LaNb2GaNiN5 in C2/m, (021) surface by ML-DFT (r2SCAN) -> surface energy per unit area 1.11 J/m^2